* PdSiO4 (P1): ML-r²SCAN, quasi-harmonic to first order mean linear thermal expansion coefficient at 300 K from r2SCAN 6.3 ×10⁻⁶ K⁻¹
* amorphous Ca63Si26Nb11: ML-r2SCAN (remark: a learned potential made the glass) volumetric mass density 2.23 g cm⁻³
* barium bismuth niobium oxide (Ba2BiNbO6) (R-3): ML-HSE06 estimated VBM–CBM gap 3.10 eV
* monolayer Bi2Te3 on Td-WTe2: ML-r²SCAN+rVV10 energy per unit area to separate the interface into unrelaxed slabs 0.25 J/m^2